Estimates, from a fitted model

The ML-estimated θ_D of Ni2NbSi2 is of order 503 K. In addition, the ML-estimated Debye temperature of Sb2S is 234 K. Near room temperature, the ML-estimated Debye temperature of Fe2.72Hg0.2Ge1.02Te2 is 222 kelvins. The material of interest, SrSb2Ru3, has an ML-estimated θ_D of 260 K.